a-As₉Sb₁₀Te₂₇Se₅₄ (at.%) was studied in ML-r2SCAN+D3 (remark: a learned potential made the glass), where its E_form equals 0.0 eV atom⁻¹. Within ML-r2SCAN meta-GGA, a-TiO₂–SiO₂ (51 mol% TiO₂, 49 mol% SiO₂) (remark: a learned potential made the glass) is found to have an E_form of -2.9 eV atom⁻¹. a-Si₀.₉₁Y₀.₀₅Mg₀.₀₄O₁.₇₁N₀.₁₅ was studied in ML-r2SCAN meta-GGA (remark: a learned potential made the glass), where its E_form equals -2.8 eV atom⁻¹. a-(SrO)₀.₅₁₁(SiO₂)₀.₃₇₈(Al₂O₃)₀.₀₈₃(La₂O₃)₀.₀₂₈ was studied in ML-r2SCAN meta-GGA (remark: a learned potential made the glass), where its E_form equals -3.2 eV atom⁻¹. Within ML-r2SCAN meta-GGA, a-Si₀.₆₅Sr₀.₃₁Al₀.₀₄O₀.₉₆N₀.₄₇ (remark: a learned potential made the glass) is found to have an E_form of -2.4 eV atom⁻¹. Within ML-r2SCAN meta-GGA, amorphous Y51Al24La14Si11 oxide (remark: a learned potential made the glass) is found to have an E_form of -3.5 eV atom⁻¹. a-(SiO₂)₀.₅₇(SrO)₀.₂₄(MgO)₀.₁₉ was studied in ML-r2SCAN meta-GGA (remark: a learned potential made the glass), where its E_form equals -3.0 eV atom⁻¹. Within ML-r2SCAN+D3, a-Ge₁₇As₁₈Te₃₂S₃₃ (at.%) (remark: a learned potential made the glass) is found to have an E_form of -0.1 eV atom⁻¹. a-(SiO₂)₀.₇₃(SrO)₀.₂₇ was studied in ML-r2SCAN meta-GGA (remark: a learned potential made the glass), where its E_form equals -3.0 eV atom⁻¹. Within ML-r2SCAN meta-GGA, amorphous As59Al41 oxynitride with 33% N (remark: a learned potential made the glass) is found to have an E_form of -1.8 eV atom⁻¹. a-Si₃₈As₅₁S₁₁ (at.%) was studied in ML-r2SCAN+D3 (remark: a learned potential made the glass), where its E_form equals -0.2 eV atom⁻¹. Within ML-r2SCAN meta-GGA, amorphous As80Sr20 oxide (remark: a learned potential made the glass) is found to have an E_form of -2.1 eV atom⁻¹. Within ML-r2SCAN meta-GGA, a-Si₀.₇₅Y₀.₂₅O₀.₉₈N₀.₆ (remark: a learned potential made the glass) is found to have an E_form of -2.4 eV atom⁻¹. amorphous Mg45Mn34Si21 oxide was studied in ML-r2SCAN meta-GGA (remark: a learned potential made the glass), where its E_form equals -2.5 eV atom⁻¹. Within ML-r2SCAN meta-GGA, amorphous La65Si27Ta8 oxynitride with 34% N (remark: a learned potential made the glass) is found to have an E_form of -2.7 eV atom⁻¹. a-(SiO₂)₀.₆₅₄(Al₂O₃)₀.₁₄₅(Y₂O₃)₀.₁₁₃(TiO₂)₀.₀₈₈ was studied in ML-r2SCAN meta-GGA (remark: a learned potential made the glass), where its E_form equals -3.1 eV atom⁻¹. Within ML-r2SCAN meta-GGA, a-GeO₂–SrO (94 mol% GeO₂, 6 mol% SrO) (remark: a learned potential made the glass) is found to have an E_form of -2.2 eV atom⁻¹. amorphous Si83Sr17 oxide was studied in ML-r2SCAN meta-GGA (remark: a learned potential made the glass), where its E_form equals -3.0 eV atom⁻¹. a-Ge₀.₈₇Mg₀.₀₇Ti₀.₀₆O₀.₉₉N₀.₆₃ was studied in ML-r2SCAN meta-GGA (remark: a learned potential made the glass), where its E_form equals -1.5 eV atom⁻¹. amorphous Si28Sb72 was studied in ML-r2SCAN+D3 (remark: a learned potential made the glass), where its E_form equals 0.0 eV atom⁻¹. Within ML-r2SCAN meta-GGA, amorphous Al55Si28Y17 oxide (remark: a learned potential made the glass) is found to have an E_form of -3.2 eV atom⁻¹. Within ML-r2SCAN meta-GGA, a-Si₀.₅₄Al₀.₂₉Y₀.₁₇O₁.₂₉N₀.₃₂ (remark: a learned potential made the glass) is found to have an E_form of -2.7 eV atom⁻¹. a-TeO₁.₀₆N₀.₆₂ was studied in ML-r2SCAN meta-GGA (remark: a learned potential made the glass), where its E_form equals -1.0 eV atom⁻¹. a-SiO₂–Y₂O₃–TiO₂ (90.2 mol% SiO₂, 3.6 mol% Y₂O₃, 6.2 mol% TiO₂) was studied in ML-r2SCAN meta-GGA (remark: a learned potential made the glass), where its E_form equals -3.0 eV atom⁻¹. amorphous Si68Sc24Sr8 oxynitride with 18% N was studied in ML-r2SCAN meta-GGA (remark: a learned potential made the glass), where its E_form equals -2.8 eV atom⁻¹. a-SiO₂–Y₂O₃ (91.3 mol% SiO₂, 8.7 mol% Y₂O₃) was studied in ML-r2SCAN meta-GGA (remark: a learned potential made the glass), where its E_form equals -3.0 eV atom⁻¹. amorphous Al43Sr37Sb20 oxide was studied in ML-r2SCAN meta-GGA (remark: a learned potential made the glass), where its E_form equals -2.9 eV atom⁻¹. a-Sr₀.₆₆Si₀.₂₉Ta₀.₀₅O₀.₇₇N₀.₄ was studied in ML-r2SCAN meta-GGA (remark: a learned potential made the glass), where its E_form equals -2.4 eV atom⁻¹. Within ML-r2SCAN meta-GGA, a-Si₀.₇Al₀.₃O₁.₀₄N₀.₅₄ (remark: a learned potential made the glass) is found to have an E_form of -2.2 eV atom⁻¹. Within ML-r2SCAN+D3, a-Ga₈Ge₂₀As₂₅S₄₇ (at.%) (remark: a learned potential made the glass) is found to have an E_form of -0.2 eV atom⁻¹. Within ML-r2SCAN+D3, amorphous As23Ge14Se8Te55 (remark: a learned potential made the glass) is found to have an E_form of 0.1 eV atom⁻¹. Within ML-r2SCAN meta-GGA, a-(MgO)₀.₅₉₂(Al₂O₃)₀.₁₉(Ta₂O₅)₀.₁₆₉(Ga₂O₃)₀.₀₄₉ (remark: a learned potential made the glass) is found to have an E_form of -2.9 eV atom⁻¹.